Formula & Symmetry & Case & Method & Remark & Result \\
\hline
ordered Ga0.5Al0.5Sb & No. 122 & iron substitutional on aluminum (FeAl), growth conditions giving the lowest defect formation energy & ML-r²SCAN+rVV10 with HSE06 band edges & further charges may be stable & formation energy for EF in the middle of the band gap 1.20 eV \\
Na solute in Ti at 500 K & - & - & ML-r2SCAN meta-GGA & - & grain-boundary segregation free energy ΔG_seg -0.28 eV \\
IrF3 (iridium trifluoride) & No. 165 & vacancy on the fluorine sublattice (VF) & ML-DD-RSH-CAM & further charges may be stable & (0/+) CTL above the VBM 0.93 eV \\
Sr3P & No. 223 & - & ML-r2SCAN meta-GGA & without LO-TO splitting & highest phonon wavenumber at q = 0 (without LO–TO splitting) 180 1/cm \\
La2Ru3Pt & No. 166 & - & ML-HSE06 hybrid DFT & - & predicted Eg 0.00 eV \\
C11H8N3NiS4 & No. 2 & - & ML-r²SCAN+rVV10 & - & hole eff. mass 7.8 m0 \\
CdSbO3 & No. 146 & - & ML-r2SCAN meta-GGA & - & shear modulus G 32.5 GPa \\
LaRu2 contact on InAs(001) & - & - & ML-r²SCAN with HSE06 band edges & this method failed a lab check & Schottky barrier Φn -0.69 eV \\